Predictions of a model fitted to DFT for known or invented materials.

| formula | space group | functional | predicted band gap Eg [eV] |
|---|---|---|---|
| monoclinic Cu2Zn2Al7 | C2/m | ML-r²SCAN | 0.00 |
| monoclinic TiV | P21/m | ML-r²SCAN | 0.00 |